Estimated by a model fitted to DFT

[ML-estimated r2SCAN+rVV10] F-43m BP(110) on Pnma PrScO3(001): work of separation (WoS) = 1.87 J m⁻²
[ML-estimated r2SCAN+rVV10] Pnma PdGe(111) on Pm-3m NiAl(110): work of separation (WoS) = 2.35 J m⁻²
[ML-estimated r2SCAN+rVV10] trigonal Ni2In3(10-10)/hexagonal Zr(10-10): work of separation (WoS) = 3.34 J m⁻²
[ML-estimated r2SCAN+rVV10] cubic ZrRu(111)/trigonal AgScSe2(10-12) (remark: this method failed a lab check: work of separation): work of separation (WoS) = 2.41 J m⁻²
[ML-estimated r2SCAN+rVV10] Pnma SrRuO3(010) on P6/mmm ZrB2(11-20): work of separation (WoS) = 3.48 J m⁻²
[ML-estimated r2SCAN+rVV10] tetragonal Ti5Te4(110)/rhombohedral ZnPtF6(01-12) (remark: this method failed a lab check: work of separation): work of separation (WoS) = 1.03 J m⁻²
[ML-estimated r2SCAN+rVV10] cubic YbPd(110)/cubic BeS(110) (remark: this method failed a lab check: work of separation): work of separation (WoS) = 1.37 J m⁻²
[ML-estimated r2SCAN+rVV10] cubic Cs(111)/W(111) (Im-3m): work of separation (WoS) = 1.02 J m⁻²
[ML-estimated r2SCAN+rVV10] tetragonal MoO2(100)/tetragonal Zr2Ni(101): work of separation (WoS) = 3.57 J m⁻²
[ML-estimated r2SCAN+rVV10] monoclinic Ni3Sn4(100)/cubic Si(110) (remark: this method failed a lab check: work of separation): work of separation (WoS) = 2.99 J m⁻²
[ML-estimated r2SCAN+rVV10] cubic LaPb3(111)/trigonal Zr5Te6(10-10): work of separation (WoS) = 0.98 J m⁻²
[ML-estimated r2SCAN+rVV10] tetragonal Ti5Si4(100)/orthorhombic SrY2O4(100) (remark: this method failed a lab check: work of separation): work of separation (WoS) = 2.04 J m⁻²
[ML-estimated r2SCAN+rVV10] cubic LiCl(100)/rhombohedral InF3(10-11): work of separation (WoS) = 0.63 J m⁻²
[ML-estimated r2SCAN+rVV10] Pm-3m Ti3InN(100) on Pm-3m NiAl(110): work of separation (WoS) = 3.14 J m⁻²
[ML-estimated r2SCAN+rVV10] Pbam Y4C5(010) on Pm-3m LaPd3(110): work of separation (WoS) = 2.79 J m⁻²
[ML-estimated r2SCAN+rVV10] I4/mcm Co2B(101) on Pn-3m Ag2O(110) (remark: this method failed a lab check: work of separation): work of separation (WoS) = 2.51 J m⁻²